1. film of Pb2ZrTiO6 (100) (I4mm) [perovskite (110)] on Ba3As14 (010) (P21/c): ML-r2SCAN+rVV10 with HSE06 band edges barrier height for holes going from Pb2ZrTiO6 to Ba3As14 -1.56 eV
2. non-crystalline Si24.1Mg12.4Al1.1O62.3: ML-r2SCAN (remark: a learned potential made the glass) static dielectric constant ε_0 5.84